Crystal, Method, Remark, Electron barrier height [eV]
Er₀.₇Hf₀.₃O₁.₆₅/InGaSb₂, ML-r2SCAN with hybrid band edges, a learned potential made the glass; this method failed a lab check; 4f levels left out, 2.88